Machine-learning estimates, not calculations

Formula, Theory, Remark, Work of separation [J/m²]
F-43m zinc selenide (110)/P6_3/mmc silver aluminate (10-10) interface, estimated r2SCAN+rVV10, -, 0.63
Fm-3m platinum(110)/P4/nmm barium hydride bromide (001) interface, estimated r2SCAN+rVV10, this method failed a lab check: work of separation, 0.87
Fdd2 palladium tetrafluoride (100)/C2/c niobium pentoxide (100) interface, estimated r2SCAN+rVV10, -, 0.91
I4/mmm TiAl3(101) on P42/nmc HfO2(001), estimated r2SCAN+rVV10, this method failed a lab check: work of separation, 2.07
I4/mmm NbGa3(101) on P4/mmm NbRu(101), estimated r2SCAN+rVV10, -, 4.02
P3112 V6C5(0001) on P63/mmc Sr(0001), estimated r2SCAN+rVV10, -, 2.57
P-3m1 platinum diselenide (0001)/P-3m1 Hf2N2S(0001) interface, estimated r2SCAN+rVV10, this method failed a lab check: work of separation, 0.78
Fm-3m copper(100)/Fd-3m carbon(100) interface, estimated r2SCAN+rVV10, this method failed a lab check: work of separation, 3.36
Pm-3m YbIn(111)/P-3m1 MgO2H2(0001) interface, estimated r2SCAN+rVV10, this method failed a lab check: work of separation, 0.97
C2/m gallium oxide (100)/R-3m RbDyS2(10-14) interface, estimated r2SCAN+rVV10, -, 0.66
F-43m beryllium sulfide (110)/R-3m lithium cobalt oxide (0001) interface, estimated r2SCAN+rVV10, -, 0.52
P6_3/mmc Mo2GaC(10-10)/I4/mmm barium orthoplumbate (110) interface, estimated r2SCAN+rVV10, this method failed a lab check: work of separation, 1.85
P6_3/mcm Sc5Si3(0001)/P6_3/mmc yttrium fluorosulfide (0001) interface, estimated r2SCAN+rVV10, this method failed a lab check: work of separation, 1.6
R-3c sodium nitrate (0001)/Fd-3m silicon(111) interface, estimated r2SCAN+rVV10, -, 1.6
R-3m SrSn2As2(0001) on R-3 Pd20Te7(11-20), estimated r2SCAN+rVV10, -, 1.24
R-3m Bi(01-12) on C2/m Pt3Si(11-1), estimated r2SCAN+rVV10, -, 1.94
Pbcn FeAl3Si2(001)/Pnma antimony selenide (100) interface, estimated r2SCAN+rVV10, this method failed a lab check: work of separation, 1.5
P6_3/mmc hafnium(0001)/R-3m SrSn2As2(0001) interface, estimated r2SCAN+rVV10, -, 1.59
C2/c niobium pentoxide (001)/R-3m RbSmO2(0001) interface, estimated r2SCAN+rVV10, -, 0.5
Pnnm chromium tetraboride (100)/Pmmn copper germanide (001) interface, estimated r2SCAN+rVV10, -, 3.46
Pm-3n V3Si(100) on Fm-3m Au(111), estimated r2SCAN+rVV10, -, 3.06
P4/mmm PdHg(110)/P-6m2 molybdenum phosphide (10-10) interface, estimated r2SCAN+rVV10, -, 2
P63/mmc Ru(0001) on P63/mmc Ti2AlN(0001), estimated r2SCAN+rVV10, -, 5.84
Fm-3m PtIn2(111)/P6_3/mmc cadmium(0001) interface, estimated r2SCAN+rVV10, -, 1.2
R3m barium titanate (11-20)/I-42d copper gallium diselenide (101) interface, estimated r2SCAN+rVV10, -, 0.71
P6_3/mmc manganese antimonide (10-10)/Pm-3n Mo3Ge(100) interface, estimated r2SCAN+rVV10, -, 2.89
Fm-3m gold(110)/R-3m strontium cyanamide (01-12) interface, estimated r2SCAN+rVV10, this method failed a lab check: work of separation, 0.9
Fm-3m sodium sulfide (111)/P4_2/mnm magnesium fluoride (100) interface, estimated r2SCAN+rVV10, -, 0.33
Pm-3n Nb3Te(110)/Fm-3m silver(111) interface, estimated r2SCAN+rVV10, -, 2.96
Pm-3m YbPd(111)/P6_3/mmc dysprosium(0001) interface, estimated r2SCAN+rVV10, -, 2.63
P6_3/mcm Hf5Si3(10-10)/Pnnm OsAs2(010) interface, estimated r2SCAN+rVV10, this method failed a lab check: work of separation, 3.28
Fm-3m ScS(100) on Fm-3m AgBr(100), estimated r2SCAN+rVV10, this method failed a lab check: work of separation, 1.04